Task: estimate the ML-DFT-r2SCAN result for Ac1 F5 K2 [#63].
Answer: hole effective mass mp* 7 m₀

Task: estimate the ML-DFT-r2SCAN result for Rb2Ga7Te [R-3m].
Answer: plasma frequency 3.4 eV

Q: What does an ML model of a learned potential give for Sr21.8Si15.1Ta5O45.3N12.8 glass?
A: The density (d) is 4.4 g/cm3.

Q: What does ML-DFT-PBEsol give for CoPbGa [F-43m]?
A: The bulk elastic modulus is 96 GPa.

Q: What does ML-DFT-r2SCAN give for a dilute Au solute in Mn [#217]?
A: The solution energy relative to the elemental solute is -0.4 eV.

Q: What does ML-r2SCAN+rVV10 with HSE06 band edges give for the rhombohedral InGaZnO4 (11-20)/trigonal CaMg2As2 (0001) interface?
A: The valence-band edge of the film above that of the substrate is -2.5 eV.

Q: What does ML-DFT-HSE06 give for B3 O6 Y1 [#15]?
A: The static dielectric constant is 8.

Task: estimate the ML-r2SCAN+rVV10 result for tetragonal MoO2 (100) deposited on tetragonal MnF2 (110) (remark: this method failed a lab check).
Answer: work of separation 1.4 J/m2